Compound; Symmetry; Functional; Poisson's coefficient ν
orthorhombic Ti3NbGa2N2; Pmn21; ML-r²SCAN; 0.25